Estimates, from a fitted model

# ML-estimated linear thermal expansivity [10⁻⁶/K]; ML-estimated H_V [GPa]; ML-estimated enthalpy of formation [eV/atom]
CrF6 | 31.6, 1.37, -2.03
Fe(BiSe2)2 | 13.2, 1.25, -0.35
Ti3Si0.56Ge0.44C2 | 9.3, 3.62, -0.90
TiHfIn0.9Al0.1C | 8.5, 4.90, -0.76
Ca5P3O11.71F1.29H0.025 | 13.3, 4.79, -3.35
NaAs2 (P4/nmm) | 25.8, 1.64, -0.32
Na0.01Li0.99NiO2 (R-3m, no. 166) | 11.8, 7.2, -1.53
Nb0.95Ti0.05N | 6.5, 19.4, -1.20
BaTi4(NiO4)3 | 9.3, 9.3, -2.71
AgPO2(SeO3) | 16.2, 3.17, -1.45
BaSnGa8S15 | 9.9, 3.87, -1.06
Mn4N0.91C0.09 | 15.0, 8.5, -0.18
BaPd5Bi4 (P-3m1, no. 164) | 16.6, 2.72, -0.51
PrPS | 10.8, 4.45, -1.78
Mg2GaPN4 | 5.4, 13.5, -1.07
Lu1.96Ge2Bi0.04O7 | 3.7, 9.5, -2.87
Lu2Re3Si2O13 | 6.3, 11.9, -2.61
MnRuSb (P-62m) | 10.4, 4.92, -0.24
Co0.71Zn0.29O (Fm-3m) | 12.5, 6.1, -1.43
Mn2PbO4 | 9.8, 6.1, -1.79
Co0.96Ir0.04 (Fm-3m) | 11.2, 1.78, 0.01
K7HoSi6S2O23 | 20.0, 3.26, -2.74
Hg3N2 | 18.8, 1.55, 0.44
VSnNi | 11.5, 4.54, -0.21
Al2.01SiO4.43F1.59H0.41 | 7.3, 12.1, -3.36
K4IrO4 | 24.4, 2.64, -1.44
HfC0.1547B0.8123 | 6.4, 19.6, -0.87
K2Dy4CdO8 | 11.4, 6.2, -3.12
In3BO3F6 | 14.7, 3.96, -2.58
ZrW2Se8 | 10.9, 2.07, -0.55
Zn3MnS4 | 6.9, 2.23, -1.03
NiO2 | 9.4, 10.9, -0.77